| crystal | space group | system | theory | remark | result |
|---|---|---|---|---|---|
| CNb5Se3 | P6_3/mcm | - | ML-r2SCAN meta-GGA | - | B0 158 GPa |
| TaAl3/SiGe(110) | - | - | ML-r²SCAN with HSE06 band edges | this method failed a lab check | n-type barrier height 0.61 eV |
| B6HfO18Sr7 | R-3 | Al(Hf) | ML-HSE06 hybrid DFT | further charges may be stable | charge-state transition level (−1/0) referenced to the VBM 0.78 eV |
| cubic V3Sb(111)/fcc Ag(100) | - | - | ML-r²SCAN+rVV10 | this method failed a lab check | interfacial work of separation 2.74 J/m2 |
| tetragonal NbAs(001)/monoclinic HfO2(10-1) Schottky contact | - | - | ML-r²SCAN+rVV10 with HSE06 band edges | this method failed a lab check | n-type barrier height 1.44 eV |
| LiCa2Si12As | P42/mmc | - | ML-DFT (PBEsol) | - | electron-phonon resistivity at 300 K 35.5 micro-ohm cm |
| As5Cr3FeHfTa4 | I422 | - | ML-r2SCAN meta-GGA | - | Drude plasma frequency 1.90 eV |
| AuCu7 | Fm-3m | Cu and Au on each other's sites, charge: 0 | ML-r2SCAN meta-GGA | - | swap energy ΔE_swap for two nearby atoms -0.03 eV |